| formula | space group | functional | remark | result |
|---|---|---|---|---|
| NaGdSe₄ | P4/nbm, No. 125 | ML-r2SCAN+rVV10 | without LO-TO splitting | maximum zone-center phonon frequency (no LO-TO splitting) 256 cm-1 |
| InI(001)/BaCu₂Se₂(001) interface | - | ML-r2SCAN+rVV10 with HSE06 band edges | - | valence band discontinuity ΔEv (positive if higher in the film) -0.2 eV |
| Ag(001)/β-YF3-type YF₃(010) | - | ML-r2SCAN+rVV10 | this method failed a lab check | work of separation 0.4 J/m^2 |
| a-As₇₀Te₃₀ | - | ML-r2SCAN+rVV10 | a learned potential made the glass | mass density ρm 5.2 g/cm³ |
| amorphous Si57Ca37B6 oxynitride with 18% N | - | ML-r2SCAN+rVV10 | a learned potential made the glass | mass density ρm 2.7 g/cm³ |
| RuCo₈ | I4/mmm, No. 139 | ML-r²SCAN | - | predicted band-gap energy 0.0 eV |
| FeBeB | Pnma, No. 62 | ML-r²SCAN | - | predicted band-gap energy 0.0 eV |
| CuZn(110)/orthorhombic perovskite-type LaScO₃(010) | - | ML-r2SCAN+rVV10 with HSE06 band edges | - | Schottky barrier to the conduction band 3.0 eV |